Surrogate-model predictions

estimated r²SCAN+rVV10 run on TiAl(101) bonded to Mo₂C(111) (ζ-Fe2N structure) (remark: this method has passed no lab check, and failed one on pairs that react) finished: W_sep = 3.8 J m⁻²
estimated r²SCAN+rVV10 run on tetragonal Ba₂Nb₅O₉(001) deposited on orthorhombic GeSe(100) (remark: this method failed a lab check: work of separation) finished: W_sep = 0.9 J m⁻²
estimated r²SCAN+rVV10 run on D022 NbGa₃(101) deposited on L12 Ni₃Si(110) finished: W_sep = 4.2 J m⁻²
estimated r²SCAN+rVV10 run on Pnma Co2Si(100) on Pnma PdSi(011) finished: W_sep = 4 J m⁻²
estimated r²SCAN+rVV10 run on Fm-3m LiI(100) on I4/mmm OsAl2(001) finished: W_sep = 0.4 J m⁻²
estimated r²SCAN+rVV10 run on cubic ScPt(110) deposited on orthorhombic HfGeTe₄(010) (remark: this method failed a lab check: work of separation) finished: W_sep = 1 J m⁻²
estimated r²SCAN+rVV10 run on D8m V₅Si₃(110) deposited on β-Mg₂Si(110) (remark: this method failed a lab check: work of separation) finished: W_sep = 2.4 J m⁻²
estimated r²SCAN+rVV10 run on Pnma SrIn2O4(001) on Pm-3m TlBr(110) finished: W_sep = 0.8 J m⁻²